Task: estimate the ML-r2SCAN+D3 result for a-Ge41Sb19Te40 (at.%) (remark: a learned potential made the glass).
Answer: formation energy 0.06 eV/atom

Task: estimate the ML-r2SCAN+D3 result for a-Ga12As41S47 (at.%) (remark: a learned potential made the glass).
Answer: formation energy -0.19 eV/atom

Task: estimate the ML-r2SCAN+D3 result for a-Si65As35 (at.%) (remark: a learned potential made the glass).
Answer: formation energy -0.32 eV/atom

Q: What does ML-r²SCAN give for amorphous Si51Sc33Y8Ta8 oxynitride with 36% N (remark: a learned potential made the glass)?
A: The formation energy is -2.51 eV/atom.

Task: estimate the ML-r2SCAN+D3 result for amorphous Ge18As18Zr64 (remark: a learned potential made the glass).
Answer: formation energy -1.92 eV/atom

Task: estimate the ML-r²SCAN result for melt-quenched amorphous Mg0.59Si0.41O1.152N0.172 (remark: a learned potential made the glass).
Answer: formation energy -2.66 eV/atom

Q: What does ML-r²SCAN give for a-Si0.72Y0.19Ti0.09O0.99N0.61 (remark: a learned potential made the glass)?
A: The formation energy is -2.33 eV/atom.

Q: What does ML-r²SCAN give for amorphous Al53Si30Y17 oxide (remark: a learned potential made the glass)?
A: The formation energy is -3.18 eV/atom.

Q: What does ML-r²SCAN give for a-(SrO)0.733(Al2O3)0.163(SiO2)0.105 (remark: a learned potential made the glass)?
A: The formation energy is -3.13 eV/atom.

Task: estimate the ML-r²SCAN result for amorphous La47Si41Sc12 oxynitride with 32% N (remark: a learned potential made the glass).
Answer: formation energy -2.76 eV/atom

Q: What does ML-r2SCAN+D3 give for a-Ga29Ge36Te18Se17 (at.%) (remark: a learned potential made the glass)?
A: The formation energy is -0.20 eV/atom.

Task: estimate the ML-r²SCAN result for a-(TiO2)0.73(La2O3)0.124(SiO2)0.146 (remark: a learned potential made the glass).
Answer: formation energy -3.09 eV/atom

Q: What does ML-r²SCAN give for a-Si0.51Ta0.37Sr0.12O1.26N0.54 (remark: a learned potential made the glass)?
A: The formation energy is -2.34 eV/atom.

Task: estimate the ML-r²SCAN result for amorphous Al57Mg19Si12Mn12 oxide (remark: a learned potential made the glass).
Answer: formation energy -2.94 eV/atom

Q: What does ML-r²SCAN give for a-Al2O3–Ga2O3 (78 mol% Al2O3, 22 mol% Ga2O3) (remark: a learned potential made the glass)?
A: The formation energy is -2.91 eV/atom.

Task: estimate the ML-r²SCAN result for amorphous Mg47Al26Si16Ti11 oxide (remark: a learned potential made the glass).
Answer: formation energy -3.00 eV/atom

Task: estimate the ML-r²SCAN result for amorphous Si49Sr35Mg16 oxynitride with 33% N (remark: a learned potential made the glass).
Answer: formation energy -2.43 eV/atom

Task: estimate the ML-r²SCAN result for a-TiO2–SiO2 (54 mol% TiO2, 46 mol% SiO2) (remark: a learned potential made the glass).
Answer: formation energy -2.94 eV/atom

Task: estimate the ML-r²SCAN result for amorphous Ge88Mg12 oxide (remark: a learned potential made the glass).
Answer: formation energy -2.17 eV/atom

Task: estimate the ML-r2SCAN+D3 result for a-Si10As17Te63Se10 (at.%) (remark: a learned potential made the glass).
Answer: formation energy 0.04 eV/atom

Q: What does ML-r²SCAN give for a-Ta0.8Sr0.2O1.71N0.33 (remark: a learned potential made the glass)?
A: The formation energy is -2.64 eV/atom.

Q: What does ML-r²SCAN give for amorphous Si76Mg24 oxide (remark: a learned potential made the glass)?
A: The formation energy is -2.91 eV/atom.

Q: What does ML-r2SCAN+D3 give for a-Ge16Si9Te58Se17 (at.%) (remark: a learned potential made the glass)?
A: The formation energy is -0.02 eV/atom.

Task: estimate the ML-r2SCAN+D3 result for amorphous Ge24S51Se25 (remark: a learned potential made the glass).
Answer: formation energy -0.16 eV/atom

Q: What does ML-r2SCAN+D3 give for a-Ge19As16S65 (at.%) (remark: a learned potential made the glass)?
A: The formation energy is -0.19 eV/atom.

Q: What does ML-r2SCAN+D3 give for a-Si11As9S80 (at.%) (remark: a learned potential made the glass)?
A: The formation energy is -0.18 eV/atom.

Q: What does ML-r²SCAN give for a-(MgO)0.685(Al2O3)0.124(SiO2)0.191 (remark: a learned potential made the glass)?
A: The formation energy is -2.94 eV/atom.

Task: estimate the ML-r²SCAN result for a-(Ga2O3)0.248(Al2O3)0.256(MgO)0.496 (remark: a learned potential made the glass).
Answer: formation energy -2.72 eV/atom

Task: estimate the ML-r²SCAN result for amorphous Si59Al41 oxynitride with 37% N (remark: a learned potential made the glass).
Answer: formation energy -2.22 eV/atom

Task: estimate the ML-r2SCAN+D3 result for a-Si12As30Se58 (at.%) (remark: a learned potential made the glass).
Answer: formation energy -0.15 eV/atom

Q: What does ML-r²SCAN give for amorphous Al51Ta38Si6Y5 oxide (remark: a learned potential made the glass)?
A: The formation energy is -3.07 eV/atom.

Task: estimate the ML-r²SCAN result for amorphous Mg41Si23Ta18La18 oxide (remark: a learned potential made the glass).
Answer: formation energy -3.11 eV/atom